Task: estimate the ML-r2SCAN meta-GGA result for Al2 O16 Si6 Sr1 (P1).
Answer: static εr 5.32

Task: estimate the ML-r2SCAN meta-GGA result for a (001) slab of ordered Rb1.5Li0.5AgSi (Pnma).
Answer: E_vac − E_VBM 1.75 eV

Task: estimate the ML-r2SCAN+rVV10 result for the (011) surface of C7H8CuIN2O2 (P-1) (from the bulk band edges).
Answer: E_vac − E_VBM 4.39 eV

Q: What does ML-r2SCAN+rVV10 give for a (001) slab of Al3 As7 Be6 Mg2 S8 Te6 (P-1)?
A: The surface energy per unit area is 0.33 J/m2.

Task: estimate the ML-r2SCAN meta-GGA result for the (100) surface of MgPd3S6 (P2).
Answer: E_vac − EF 5.53 eV

Q: What does ML-r2SCAN with HSE06 band edges give for a Si-on-As substitution in As1 Bi1 Ir2 Ti2 (Pm) (under the most favorable growth conditions for the defect) (remark: further charges may be stable)?
A: The E_form (EF at midgap) is -0.17 eV.

Task: estimate the ML-HSE06 hybrid DFT result for a Mo-on-S substitution in GaS (gallium(II) sulfide) (P63/mmc) (remark: further charges may be stable).
Answer: trap level Et − Ev (+1/0) 0.57 eV

Task: estimate the ML-r2SCAN+rVV10 result for a (310) slab of La3 O1 Y1 (Pm-3m).
Answer: E_vac − EF 2.91 eV